{"compound": "AlGaSb₂(001)/BaSi₆ interface", "method": "ML-r2SCAN with HSE06 band edges", "remark": "this method failed a lab check", "n-type barrier height [eV]": 0.37}